These calculated values have been blurred a little, so none is exact

SiC (P63mc), vanadium migration by the interstitial mechanism, 4H, charge +2, unpaired electrons: 3
functional: approximate DFT-HSE06
E_m in the (0 0 1) plane: 3.59 eV

zinc-blende SiGe, phosphorus on the silicon site next to a germanium vacancy, an ordered alloy
functional: approximate DFT-HSE06
remark: P_Si–v_Ge(+1) can rearrange into a lower defect; P_Si–v_Ge(0) can rearrange into a lower defect; at or just beyond a band edge in HSE06
(1+/0) thermodynamic transition level above the valence band edge: -0.12 eV

AlN, calcium on the aluminum site next to zirconium on the aluminum site
functional: approximate DFT-HSE06
E_bind (positive if bound) for (Ca(Al)–Zr(Al))¹⁻ from Ca(Al)¹⁻ + Zr(Al)⁰: 0.52 eV

h-BN, boron-on-nitrogen antisite next to silicon on the boron site
functional: approximate DFT-HSE06
E_bind (positive if bound) for neutral pair from neutral constituents: 1.7 eV

cubic Y₂O₃, hafnium on the yttrium site next to an yttrium vacancy
functional: approximate DFT-HSE06
remark: the host may rearrange around Hf_Y–v_Y(+1)
E_bind (positive if bound) for (Hf(Y)–V(Y))¹⁺ from Hf(Y)¹⁺ + V(Y)⁰: 0.45 eV

α-quartz SiO2 (P3221), C on O's site next to interstitial F
functional: approximate DFT-HSE06
remark: C_O–F_i can rearrange into a lower defect; F_i can rearrange into a lower defect
E_bind (positive if bound) for (C(O)–Fᵢ)¹⁺ from C(O)²⁺ + Fᵢ¹⁻: 5.06 eV

Mo, diffusion of the Cr(Mo)-V(Mo) complex
functional: approximate DFT-r2SCAN
migration energy (E_m) for three-dimensional transport: 1.25 eV

GaN, calcium on the gallium site next to a nitrogen vacancy
functional: approximate DFT-HSE06
E_bind (positive if bound) for (Ca(Ga)–V(N))¹⁺ from Ca(Ga)⁰ + V(N)¹⁺: 1.83 eV

C-type Sc₂O₃, magnesium on the scandium site next to a scandium vacancy
functional: approximate DFT-HSE06
E_bind (positive if bound) for (Mg(Sc)–V(Sc))¹⁻ from Mg(Sc)¹⁻ + V(Sc)⁰: 0.25 eV

m-HfO₂, scandium on the hafnium site next to a copper interstitial
functional: approximate DFT-HSE06
(1+/0) thermodynamic transition level above the valence band edge: 2.87 eV

rhombohedral perovskite LaAlO₃, magnesium on the aluminum site next to nitrogen on the oxygen site
functional: approximate DFT-HSE06
E_bind (positive if bound) for (Mg(Al)–N(O))¹⁻ from Mg(Al)¹⁻ + N(O)⁰: -0.31 eV

ZnSe, migration of the tungsten interstitial, q = +1, unpaired electrons: 1
functional: approximate DFT-r2SCAN
remark: The search reached its limit of time before it had tried every likely hop, so a lower path is likelier than usual; If the spin changes on the way, to 3 unpaired electrons, the barrier in r2SCAN could be as low as 0.72 eV
migration energy (E_m) for three-dimensional transport: 0.89 eV